# Predictions of a model fitted to DFT for materials that may not exist

When amorphous Na0.6Mg0.4O0.7 is calculated with ML-r2SCAN+rVV10 (remark: a learned potential made the glass), the density is 2.75 g/cm³.
We ran ML-r2SCANh on La3AlS6 (space group Cmc2_1) (remark: without LO-TO splitting) and found that its highest zone-center phonon frequency is 442 cm-1.
When amorphous Si0.51Ca0.27Al0.22O1.62 is calculated with ML-r2SCAN+rVV10 (remark: a learned potential made the glass), the Young's modulus is 76 GPa.
When RhIr2Al8 (space group Immm) is calculated with ML-DFT (r2SCAN), the plasma frequency is 3.86 eV.
We ran ML-r2SCANh on orthorhombic La2TiO5 (remark: without LO-TO splitting) and found that its highest zone-center phonon frequency is 854 cm-1.
When the (100) facet of Ag2ZnAuF6 (space group P-1) (from the bulk band edges) is calculated with ML-hybrid DFT (HSE06), the ionization energy is 7.79 eV.
When the SrZrxTi1−xO3 (x = 0.5)/KNbxSb1−xO3 (x = 0.25) heterojunction, pseudomorphic on K0.5Ag0.5Ta0.75Sb0.25O3(001) is calculated with an ML model of a dielectric-dependent hybrid+SOC (remark: this method failed a lab check), the electron barrier from the first layer into the second is -1.93 eV.
When TiB(101) covered by Pd(111) is calculated with ML-r2SCAN+rVV10 (remark: this method failed a lab check), the work of separation is 4.46 J/m².